Task: estimate the ML-r2SCAN+rVV10 result for Cs3HfSb2 [Ibam].
Answer: cohesive energy (E_coh) 3.0 eV per atom

Q: What does ML-DFT-r2SCAN give for Tm2Lu3NbH12 [Immm]?
A: The cohesive energy (E_coh) is 3.8 eV per atom.

Q: What does ML-r2SCAN+rVV10 give for F₂O₂Zn₃ [C2/c]?
A: The cohesive energy (E_coh) is 3.8 eV per atom.

Task: estimate the ML-DFT-r2SCAN result for Hf₄LuN₅ [I4/m].
Answer: cohesive energy (E_coh) 7.4 eV per atom